Machine-learning estimates, not calculations

ML-r2SCAN+rVV10 gives Pnnm Pd2B(101) on P42/mnm MoO2(100) a work of interfacial separation of 1.98 J/m2.
ML-r2SCAN+rVV10 predicts that LaYO3(001)/CdSnAs2(110) has a work of interfacial separation of 1.27 J/m2.
ML-r2SCAN+rVV10 predicts that P212121 BaSiO3(001) on I41/a SrMoO4(101) has a work of interfacial separation of 0.66 J/m2.
ML-r2SCAN+rVV10 predicts that AuSn(0001)/ScPt3(111) has a work of interfacial separation of 2.61 J/m2.
ML-r2SCAN+rVV10 gives P6/mmm YCu5(10-10) on Fm-3m ZrN(100) a work of interfacial separation of 2.36 J/m2.
ML-r2SCAN+rVV10 gives LaSn3(100)/SrSn(001) a work of interfacial separation of 1.19 J/m2.
ML-r2SCAN+rVV10 predicts that the Ta(110)/WO2(111) interface (remark: this method has passed no lab check, and failed one on pairs that react) has a work of separation (WoS) of 3.42 J/m2.
ML-r2SCAN+rVV10 predicts that Pm-3m NdHg(111) on Pm-3m HoTl(110) has a work of interfacial separation of 1.9 J/m2.
ML-r2SCAN+rVV10 predicts that the Na(110)/WSi2(101) interface (remark: this method has passed no lab check, and failed one on pairs that react) has a work of separation (WoS) of 1.57 J/m2.
ML-r2SCAN+rVV10 predicts that SrNbO3(010)/Cu3TaS4(100) (remark: this method failed a lab check: work of separation) has a work of interfacial separation of 1.64 J/m2.
ML-r2SCAN+rVV10 gives Sr4P2O(101)/PbO(100) a work of interfacial separation of 0.55 J/m2.
ML-r2SCAN+rVV10 predicts that Imma BaAg2(011) on C2/m Ga4GeO8(001) (remark: this method failed a lab check: work of separation) has a work of interfacial separation of 1.34 J/m2.
ML-r2SCAN+rVV10 gives Ti2GaN(0001)/CsAgO(101) (remark: this method failed a lab check: work of separation) a work of interfacial separation of 2.72 J/m2.
ML-r2SCAN+rVV10 gives hexagonal NbN(10-10)/La2BiO2(103) a work of interfacial separation of 1.24 J/m2.
ML-r2SCAN+rVV10 gives Fe2B(101)/Ni3Sn4(100) a work of interfacial separation of 3.48 J/m2.
ML-r2SCAN+rVV10 gives Tm(0001)/Ti3AlC(111) a work of interfacial separation of 3.75 J/m2.
ML-r2SCAN+rVV10 gives Pnma Ni2Si(001) on I41md NbP(103) a work of interfacial separation of 3.07 J/m2.
ML-r2SCAN+rVV10 gives Fm-3m Au(111) on P63/mcm Y5Ge3(0001) a work of interfacial separation of 3.06 J/m2.
ML-r2SCAN+rVV10 predicts that PdSe2(001)/AlAs(110) has a work of interfacial separation of 0.38 J/m2.
ML-r2SCAN+rVV10 gives Ni3Sn4(001)/OsP2(101) (remark: this method failed a lab check: work of separation) a work of interfacial separation of 2.33 J/m2.
ML-r2SCAN+rVV10 predicts that Sr3P2O8(0001)/MgO2H2(0001) has a work of interfacial separation of 1.02 J/m2.
ML-r2SCAN+rVV10 predicts that R-3 Pd20Te7(01-12) on P4/nmm Bi2OS2(001) (remark: this method failed a lab check: work of separation) has a work of interfacial separation of 0.87 J/m2.
ML-r2SCAN+rVV10 gives P21/m Nb2Se3(10-1) on Pm-3m PrMg(100) a work of interfacial separation of 1.79 J/m2.
ML-r2SCAN+rVV10 predicts that FePt(101)/Fe3Al2Si4(001) has a work of interfacial separation of 3.77 J/m2.